Surrogate-model predictions

vanadium (110) grown on Ti<sub>6</sub>O (10-10); ML-r²SCAN+rVV10; separation work: 4.22 J/m^2
Fm-3m Pb(111) on P63/mmc Re(10-10); ML-r²SCAN+rVV10; separation work: 2.53 J/m^2